ML estimates (not calculations).

monoclinic Ag2SnF7 in C2/c, #15 by ML-r2SCAN+rVV10 -> hole mass 7.0 m_e
orthorhombic AlSbO4 (aluminum antimonate) in Cmmm, #65, (010) slab by ML-r²SCAN -> surface energy 0.69 J/m²
PmAg4Cu in F-43m, (210) surface by ML-r²SCAN -> surface energy 1.08 J/m²
monoclinic Al2SnAs2 in Pm, #6, As_Al–Al_As double antisite, charge: 0 by ML-r2SCAN+rVV10 -> energy to exchange two nearby atoms 3.11 eV
CaFe2O4-type strontium scandate, neutral missing Sc atom, Sc-rich by ML-r²SCAN -> formation energy 13.41 eV
Ce (001) coating on ZrSi (210) by ML-r2SCAN+rVV10 (remark: this method failed a lab check) -> work of separation 2.62 J/m²
amorphous Y54La46 oxynitride with 30% N by ML-r2SCAN+rVV10 (remark: a learned potential made the glass) -> Young's modulus 82 GPa
hexagonal MoAl4C3 in P63/mmc, #194, (21-30) slab by ML-r²SCAN -> work function 3.93 eV
monoclinic NbTe2 (10-1)/cubic SrSe (100) by ML-r2SCAN+rVV10 with HSE06 band edges (remark: this method failed a lab check) -> electron barrier 2.47 eV
monoclinic Ca3B14C6N8 in C2/c, #15, (10-1) slab by ML-r²SCAN -> surface energy 1.55 J/m²
HfSiO4 with a Sb3Ti metal gate by ML-r²SCAN (remark: a learned potential made the glass; this method failed a lab check) -> effective work function 4.59 eV
LaRhO3 in Pnma, N on O's site by ML-r2SCAN with HSE06 band edges (remark: further charges may be stable) -> transition level above valence band (+1/0) 0.57 eV
rhombohedral Tl2InAlF6 in R-3, #148 by ML-r²SCAN -> hole mass 2.35 m_e
monoclinic CdMnGa4S8 in Cc, #9 by ML-r2SCAN+rVV10 -> hole mass 4.9 m_e
Al2O3 with a CaW metal gate by ML-r²SCAN (remark: a learned potential made the glass) -> unrelaxed work of separation 2.50 J/m²
amorphous Si60Al32B8 oxide by ML-r2SCAN+rVV10 (remark: a learned potential made the glass) -> Young's modulus 73 GPa